None of the values below was calculated or measured; each is a machine-learned estimate of what the named method would yield. Some random noise has been added.

The ML-estimated r2SCAN number for the work of separation (relaxed separated slabs minus the joined interface, per unit area, with the impurity on its preferred side) of W(110) on N-ended TaN(11-21) (ε-TaN structure) with Ti at 0.25 monolayer coverage trapped beneath the film (remark: not checked against measurements) is 2.8 J/m2.
In the ML-estimated r2SCAN+rVV10 description of the Sn(100)/FeB-type HfSi(210) boundary decorated with Cl at 4.7 atoms per nm² (remark: this method has passed no lab check, and failed one on pairs that react), the separation energy per unit area (after relaxation, impurity kept on the side that minimizes the energy) is about 0.3 J/m2.
Question: For Al3Sc(111) in contact with C49-type TiSi2(111) across an interface containing O at 2.9 atoms per nm² (remark: not checked against measurements), what is the relaxed separation energy per unit area in ML-estimated r2SCAN? Answer: about 1.3 J/m2.
The ML-estimated r2SCAN+rVV10 number for the interfacial work of separation of Ag(111)/Ti-ended Ti5Si3(10-11) (Mn5Si3 structure) with C at 6.6 atoms per nm² between film and substrate (remark: this method has passed no lab check, and failed one on pairs that react) is about 1.2 J/m2.
